Estimated by a model fitted to DFT

bixbyite In2O3, nearest-neighbour configuration of Al occupying one In site and an extra N atom between lattice sites / estimated HSE06 (remark: shallow levels aren't counted) / +3/+2 thermodynamic level (from VBM): 0.5 eV
polar orthorhombic HfO2, nearest-neighbor pair of tin at a hafnium site and lutetium replacing a hafnium atom / ML-estimated HSE06 / binding energy in the neutral charge state: 0.14 eV